Estimates for ideal, clean interfaces

{"formula": "Sc(0001) on Li3PO4(110) (lithiophosphate structure)", "xc": "estimated r2SCAN+rVV10", "remark": "this method failed a lab check: a work of adhesion's change between two substrates", "ideal work of separation (W_sep) [J m⁻²]": 0.91}
{"formula": "hexagonal Mg (0001)/L10 NbIr (101)", "xc": "estimated r2SCAN+rVV10", "separation work [J m⁻²]": 2.57}
{"formula": "D0a TaNi3 (100)/cubic YB12 (111)", "xc": "estimated r2SCAN+rVV10", "separation work [J m⁻²]": 5.9}
{"formula": "Pm-3m HoRh(100) on P-3m1 Ac2O3(0001)", "xc": "estimated r2SCAN+rVV10", "remark": "this method failed a lab check: work of separation", "separation work [J m⁻²]": 1.69}
{"formula": "rhombohedral FeBO3 (10-11)/cubic InSb (110)", "xc": "estimated r2SCAN+rVV10", "separation work [J m⁻²]": 0.65}
{"formula": "cubic ZrC (100)/orthorhombic InI (111)", "xc": "estimated r2SCAN+rVV10", "remark": "this method failed a lab check: work of separation", "separation work [J m⁻²]": 0.7}
{"formula": "Mo(110) on ZrO2-ended BaZrO3(001) (cubic perovskite structure)", "xc": "estimated r2SCAN+rVV10", "remark": "this method failed a lab check: a work of adhesion's change between two substrates", "ideal work of separation (W_sep) [J m⁻²]": 1.44}
{"formula": "rutile IrO2 (101)/hexagonal C (0001)", "xc": "estimated r2SCAN+rVV10", "separation work [J m⁻²]": 0.4}
{"formula": "rhombohedral NaInSe2 (11-20)/rhombohedral MoS2 (0001)", "xc": "estimated r2SCAN+rVV10", "separation work [J m⁻²]": 0.27}
{"formula": "Fm-3m Ac(100) on P6/mmm LaGa2(10-11)", "xc": "estimated r2SCAN+rVV10", "separation work [J m⁻²]": 1.82}
{"formula": "cubic KMgF3 (110)/cubic Ge (100)", "xc": "estimated r2SCAN+rVV10", "separation work [J m⁻²]": 0.56}
{"formula": "cubic VH2 (110)/orthorhombic IrGe (001)", "xc": "estimated r2SCAN+rVV10", "separation work [J m⁻²]": 2.37}
{"formula": "fcc Cu (111)/orthorhombic V2MoO8 (010)", "xc": "estimated r2SCAN+rVV10", "remark": "this method failed a lab check: work of separation", "separation work [J m⁻²]": 1.42}
{"formula": "Pm-3m KZnF3(110) on Pm-3m KMgH3(110)", "xc": "estimated r2SCAN+rVV10", "separation work [J m⁻²]": 1.96}
{"formula": "cubic CoSi2 (110)/orthorhombic PtO2 (010)", "xc": "estimated r2SCAN+rVV10", "remark": "this method failed a lab check: work of separation", "separation work [J m⁻²]": 4.24}
{"formula": "P63/mmc Ti(10-11) on Fm-3m InTe(111)", "xc": "estimated r2SCAN+rVV10", "separation work [J m⁻²]": 2.56}